# Output of a DFT surrogate for known or invented materials

Q: What does ML-r2SCAN meta-GGA give for Mg2ZnF6 (Pnnm) (at 300 K)?
A: The lattice thermal conductivity without isotope scattering is 7.7 W/m-K.

Task: estimate the ML-r²SCAN+rVV10 result for Zn(0001) bonded to Ta<sub>2</sub>B(101) (remark: this method failed a lab check).
Answer: ideal work of separation 3.28 J/m2

Q: What does ML-r²SCAN+rVV10 give for ferroelectric orthorhombic ZrO<sub>2</sub>(110) covered by AlP(110) (remark: this method failed a lab check)?
A: The ideal work of separation is 1.64 J/m2.

Task: estimate the ML-r2SCAN meta-GGA result for Cr2FeIrN (Pmm2).
Answer: shear modulus 112 GPa

Q: What does ML-r2SCAN meta-GGA give for Na<sub>2</sub>SrYZnInPt<sub>2</sub> (P3m1)?
A: The Drude plasma frequency is 3.95 eV.

Task: estimate the ML-r2SCAN meta-GGA result for Zn<sub>4</sub>OS<sub>3</sub> (R3m).
Answer: static dielectric constant 9.4

Q: What does ML-HSE06 with spin–orbit coupling give for GaSb/CdSe0.1875Te0.8125 on GaSb(001) (remark: this method failed a lab check)?
A: The valence band offset of GaSb with respect to CdSe<sub>0.1875</sub>Te<sub>0.8125</sub> is 0.63 eV.

Q: What does ML-r²SCAN+rVV10 give for the (10-10) surface plane of ZnSe (P3<sub>2</sub>21)?
A: The surface energy σ is 0.48 J/m2.